CrTa3Hf2 [R-3m] | ML-r2SCAN | elastic stiffness constant C12 116 GPa
C14H13BFO7 [P-1] | ML-r²SCAN+rVV10 shifted to the HSE06 gap | static refractive index n(0) 1.8